Surrogate-model predictions

Calculations on Fd-3m Ge(111) on I4/mmm La2O2Te(101) with surrogate r²SCAN+rVV10 yield a work of separation W_sep of 0.68 J/m².
With surrogate r²SCAN+rVV10, we obtain for Fm-3m ScSe(100) on Pm-3m NbIr3(110) a work of separation W_sep of 3.43 J/m².
Calculations on Pm-3m MgAg(100) on P21/m TaSe3(001) with surrogate r²SCAN+rVV10 yield a work of separation W_sep of 1.45 J/m².
Calculations on NbTe2(20-1) [C2/m] grown on AlN(11-20) [P63mc] with surrogate r²SCAN+rVV10 (remark: this method failed a lab check: work of separation) yield a work of separation W_sep of 0.41 J/m².
With surrogate r²SCAN+rVV10, we obtain for TiTc(110) [Pm-3m] grown on Yb(111) [Fm-3m] a work of separation W_sep of 2.6 J/m².
With surrogate r²SCAN+rVV10, we obtain for PtSb(10-10) [P63/mmc] grown on BaO2(001) [I4/mmm] (remark: this method failed a lab check: work of separation) a work of separation W_sep of 0.39 J/m².
Calculations on Pm-3m YPd3(111) on I4/mcm Ta5Ge3(101) with surrogate r²SCAN+rVV10 yield a work of separation W_sep of 3.33 J/m².
Calculations on the interface between CuPd(110) and LiGaO2(100) (β-NaFeO2 structure) with surrogate r²SCAN+rVV10 (remark: this method failed a lab check: a work of adhesion's change between two substrates) yield a work of separation W_sep of 1.74 J/m².
With surrogate r²SCAN+rVV10, we obtain for Ce(111) on WB(110) (α-MoB structure) (remark: this method has passed no lab check, and failed one on pairs that react) a work of separation W_sep of 3.44 J/m².
With surrogate r²SCAN+rVV10, we obtain for SmRh(110) [Pm-3m] grown on Li2ZrF6(10-10) [P-31m] (remark: this method failed a lab check: work of separation) a work of separation W_sep of 0.83 J/m².
Calculations on NbIr(110) [P4/mmm] grown on V6Si5(011) [Ibam] with surrogate r²SCAN+rVV10 yield a work of separation W_sep of 4.6 J/m².
With surrogate r²SCAN+rVV10, we obtain for HfB2(0001) [P6/mmm] grown on MoO2(010) [P21/c] a work of separation W_sep of 4.07 J/m².
Calculations on Cr2AlC(0001) [P63/mmc] grown on ZnCr2O4(111) [Fd-3m] with surrogate r²SCAN+rVV10 (remark: this method failed a lab check: work of separation) yield a work of separation W_sep of 2.55 J/m².
With surrogate r²SCAN+rVV10, we obtain for Pmmn RuB2(110) on P63/mmc Ta2GaC(0001) a work of separation W_sep of 5.7 J/m².
Calculations on P42/n Hf3Ge(100) on Fd-3m Ge(100) with surrogate r²SCAN+rVV10 (remark: this method failed a lab check: work of separation) yield a work of separation W_sep of 3.16 J/m².
With surrogate r²SCAN+rVV10, we obtain for Bi2Ru2O7(111) [Fd-3m] grown on Co2FeAl(111) [Fm-3m] a work of separation W_sep of 2.58 J/m².